These calculated values have been blurred a little, so none is exact

At the approximate HSE level, a pair made of substitutional Si on the Zr site and substitutional Nb on the Zr site in monoclinic zirconium dioxide (remark: some electrons of Nb_Zr–Si_Zr(-2) may be the host's own) shows a transition level ε(-/2-) measured from the VBM of 5.01 eV.
According to approximate HSE, diffusion of interstitial Si in hafnia (HfO2) (Pca2_1) (polar orthorhombic, +4 charge state) has a migration energy along [0 0 1] of 1.89 eV.
According to approximate HSE, Sn on Si's site next to interstitial Si in diamond cubic Si (Fd-3m) has an association energy for neutral pair from neutral constituents (isolated defects minus complex) of -0.04 eV.
According to approximate HSE, a pair made of substitutional Si on the Al site and substitutional Mg on the Al site in θ-aluminum oxide (C2/m) has an association energy for Mg_Al (q = -1) + Si_Al (q = +1) ⇌ (Mg_Al–Si_Al) (q = 0) (isolated defects minus complex) of 0.96 eV.
At the approximate HSE level, a pair made of substitutional P on the Si site and substitutional F on the C site in 4H-silicon carbide shows a transition level ε(2+/+) measured down from the CBM of 1.42 eV.